{"formula": "amorphous Sb73In27 oxide", "xc": "ML-r²SCAN+rVV10", "remark": "a learned potential made the glass", "Young's modulus [GPa]": 93}